Estimates, from a fitted model

# ML-estimated indentation hardness [GPa]; ML-estimated formation enthalpy [eV per atom]
NH4I0.4F0.6O4 | 0.42 -0.48
Mo3C2 | 17 -0.15
BaDyTe4 | 1.8 -1.37
Ti3PbC2 | 4.7 -0.78
Ba6NNi6 | 2.0 -0.21
Gd2Mo2N3 (C2/m) | 9 -1.12
Er3Si5 | 5.9 -0.67
Rb2PbNb2Se11 | 1.4 -0.74
GeOS | 4.1 -1.16
C3TiWZr | 27 -0.75
SrLiAlO3 | 6.4 -3.13
Bi1.8432Y0.0768Ru2O6.88 | 9 -1.27
Er2Se2O | 4.3 -2.75
Ge6Al2Be3O18 | 11 -2.46
Sr2Gd3InAs4O18 | 5.1 -2.59
Ge3N | 7.6 0.04